The following values are all machine-learning estimates of the named functional's results, rather than calculations or measurements. Some random noise has been added.

Within ML-estimated DFT-HSE06, the interstitial trapping energy (energy before capture minus energy after, neutral charge states throughout) for one N atom in an interstitial position held at a vacancy decorated with one Al on adjacent substitutional sites in diamond cubic Si (Fd-3m) comes to 4.1 eV.
In this work, the pair binding energy (neutral defects, positive = bound) for Sr replacing Ce next to an Ag interstitial (Sr_Ce–Ag_i) in ceria (CeO2) at the ML-estimated DFT-HSE06 level is 3.28 eV.
For substitutional B at the La/SiGe(110) interface (remark: an idealized interface), we find the ML-estimated DFT-r2SCAN segregation energy (best interface site versus semiconductor bulk, negative values favour pile-up) to be -0.96 eV.
At the ML-estimated DFT-r2SCAN level, the segregation energy (dopant energy at the best interface site minus that inside the semiconductor) for a single Zr interstitial located at the Si(111)/Ti2Ga3 (relaxed from COD 1522704) boundary (remark: an idealized interface) is about -2.3 eV.
In the ML-estimated DFT-HSE06 description of As on O's site next to interstitial N in HfSiO4 (I41/amd), the binding energy Eb (isolated defects minus complex) for neutral pair from neutral constituents is 2.1 eV.
The table lists the ML-estimated DFT-HSE06 association energy for neutral defects (positive = bound) for a complex of Bi on the S site and Cr in an interstitial position in cubic ZnS as about 3.05 eV.
At the ML-estimated DFT-HSE06 level, the pair binding energy (neutral defects, positive if bound) for C on Ge's site next to Cr on Ge's site in diamond-cubic Ge (Fd-3m) is about 1.11 eV.
For the Mg_Ge–F_i pair in α-Ge, we find the ML-estimated DFT-HSE06 pairing energy (neutral defects, positive if bound) to be about 1.54 eV.
With ML-estimated DFT-r2SCAN, the interfacial segregation energy (energy at the preferred interface site, taking the semiconductor interior as zero) for Sb on the Si sublattice where Ir (fcc) meets Si(001) (remark: an idealized interface) is -1.33 eV.
ML-estimated DFT-r2SCAN | the interface between Sb(0001) and TaN-terminated TaN(11-21) (ε-TaN type) containing 8.6e14 atoms/cm² of H (remark: not checked against measurements) | work of separation after relaxation | 0.1 J/m2
The relaxed separation work (lower of the values for leaving the impurity on the film or on the substrate) for the Au(111)/B-terminated aluminium diboride-structured NbB2(0001) stack with C at 0.92 monolayer coverage between the layers (remark: not checked against measurements), according to ML-estimated DFT-r2SCAN, is about 0.0 J/m2.
Within ML-estimated DFT-r2SCAN, the segregation energy (dopant energy at the best interface site minus that inside the semiconductor) for the Ni3Ge (Cu3Au type)/SiGe(001) heterointerface hosting substitutional Mg on the Si site (remark: an idealized interface) comes to about -1.9 eV.
We report the ML-estimated DFT-HSE06 complex binding energy for neutral pair from neutral constituents (> 0 is attractive) for As on Ge's site next to vanadium on Ge's site in diamond-cubic Ge (Fd-3m) as about 1.00 eV.
Modelling Cu(111) on Zr-terminated aluminium diboride-structured ZrB2(0001) with F at a coverage of 0.58 ML between them (remark: this method has passed no lab check, and failed one on pairs that react) with ML-estimated r2SCAN+rVV10, one finds that the work of separation after relaxation is 0.4 J/m2.
